Properties predicted by machine learning for known or invented materials (not first-principles results):

Within ML-r²SCAN+rVV10 with HSE06 band edges, Mg2SiO4(101) on a RbLaO2(10-14) substrate is found to have a valence band offset of Mg2SiO4 with respect to RbLaO2 of -0.99 eV.
Ir(111) on Si2N2O(110) was studied in ML-r²SCAN+rVV10 with HSE06 band edges, where its Φ_Bn equals 4.56 eV.
Within ML-r²SCAN+rVV10, P6322 Ni3N(0001) on Fm-3m Cs2SnCl6(110) (remark: this method failed a lab check) is found to have a work of separation of 0.82 J/m2.
Within ML-r2SCAN meta-GGA, gallium titanium oxide (Ga4TiO8) (C2/m) (T = 300 K) is found to have a lattice thermal conductivity without isotope scattering of 9.4 W/m-K.
Mg2Pd5Cu (Pbam) was studied in ML-r2SCAN meta-GGA, where its modulus of rigidity equals 47.2 GPa.
Within ML-r2SCAN meta-GGA, the a-SiO2/a-HfO2 interface with Mg–Mo oxide interlayer (cation ratio 50:50) (remark: a learned potential made the glass; this method failed a lab check; the HfO2 is largely crystalline) is found to have a threshold voltage shift ΔV_th of -0.234 V.
Within ML-r2SCAN meta-GGA, a neutral V_P center in PbAgP3O9 (P212121) (at the P-rich extreme) is found to have a defect formation energy of 9.38 eV.
In2AgSbSe5 (Fddd) was studied in ML-r2SCAN meta-GGA, where its effective mass of electrons equals 0.31 m₀.
Within ML-HSE06 on a learned potential's paths, migration of the uranium vacancy in UC10O2N2H10Cl4 (P-1) (ion charge: 2, path: the easiest) is found to have a migration barrier E_m of 2.27 eV.
Within ML-r2SCAN meta-GGA, an isolated Y solute atom in Te (tellurium) (P63/mmc) is found to have a solution energy E_sol (elemental solute reference) of -3.14 eV.
LaAl0.5Sc0.5O3/SrSnO3 on KNbO3(001) was studied in an ML model of a dielectric-dependent hybrid + SOC (remark: this method failed a lab check), where its conduction band offset of SrSnO3 with respect to LaAl0.5Sc0.5O3 equals -2.51 eV.
BaCa(SeO3)2 (P21/c) was studied in ML-HSE06 hybrid DFT, where its electronic contribution to the dielectric constant equals 2.94.
Within ML-r²SCAN+rVV10, a-WO3–Lu2O3–B2O3 (85.7 mol% WO3, 10.3 mol% Lu2O3, 4 mol% B2O3) (remark: a learned potential made the glass) is found to have a density of 5.72 g/cc.
K2Al16Cu7Sn intermetallic (Pmma) was studied in ML-r2SCAN meta-GGA, where its plasma energy ħω_p equals 3.88 eV.
a-SnO2–ZnO–Ga2O3–In2O3 (50.3 mol% SnO2, 27 mol% ZnO, 13.5 mol% Ga2O3, 9.2 mol% In2O3) was studied in ML-r²SCAN+rVV10 (remark: a learned potential made the glass), where its density equals 6.25 g/cc.
Within ML-r²SCAN+rVV10 with HSE06 band edges, AgI(100) on a CoSb3(110) substrate is found to have a valence band offset of AgI with respect to CoSb3 of -0.93 eV.
Within ML-r2SCAN meta-GGA, CdTi(BO3)2 (Imm2) is found to have a predicted E_gap of 3.11 eV.
neodymium palladium silicide (NdPdSi) (P4/nmm) was studied in ML-DFT (PBEsol), where its bulk modulus equals 103 GPa.
vanadium indium copper oxide (VInCuO4) (P63/m) was studied in ML-r²SCAN+U and HSE06, where its static k value equals 11.5.
Within ML-r2SCAN meta-GGA, gallium iron oxide (Ga5Fe3O12) (P1) (temperature: 300) is found to have a lattice contribution to the thermal conductivity at 300 K (directional average, single isotope per element, r2SCAN + BTE) of 9.3 W/m-K.
Within ML-DFT-LDA, ScGa3 intermetallic (Pm-3m) is found to have a bulk modulus of 94 GPa.
Si0.84375Ge0.15625/Si0.5Ge0.5 on Si(001) was studied in ML-HSE06 + SOC (remark: this method failed a lab check), where its valence band offset of Si0.84375Ge0.15625 with respect to Si0.5Ge0.5 equals -0.36 eV.
Y6Ga6BPd4 (C2/m) was studied in ML-r2SCAN meta-GGA, where its plasma energy ħω_p equals 2.78 eV.
Within ML-r2SCAN meta-GGA, Nb2MnIr2 intermetallic (Immm) is found to have a modulus of rigidity of 84 GPa.
Within ML-HSE06 hybrid DFT, amorphous As82La18 oxide (remark: a learned potential made the glass) is found to have a predicted bandgap with tail states of 4.59 eV.
Within ML-r²SCAN+rVV10 with HSE06 band edges, Pm-3m KMgF3(100) on P63mc CdS(10-10) is found to have a valence band offset of KMgF3 with respect to CdS of -3.55 eV.
Within ML-r²SCAN+rVV10, Tl2UGeS4 (P2/m) is found to have a heat of formation of -0.91 eV per atom.
the (10-10) Ti5GeN4 surface (P63/mmc) was studied in ML-r2SCAN meta-GGA, where its WF equals 3.16 eV.
Within ML-r²SCAN+rVV10 with HSE06 band edges, CdGeAs2(110) on a Na5NpO6(010) substrate is found to have a valence band offset of CdGeAs2 with respect to Na5NpO6 of 2.14 eV.
Within ML-r2SCAN meta-GGA, yttrium niobium aluminum oxide (Y3Nb2Al7O19) (Pnma) is found to have a modulus of rigidity of 115 GPa.
Within ML-r2SCAN meta-GGA, the a-SiO2/a-HfO2 interface with Al–Mo oxide interlayer (cation ratio 75:25) (remark: a learned potential made the glass; this method failed a lab check; the HfO2 is largely crystalline) is found to have a threshold voltage shift ΔV_th of 0.130 V.
Within ML-r²SCAN+U, sodium manganese oxide (Na8Mn4O11) (P1) is found to have a bulk modulus of 78 GPa.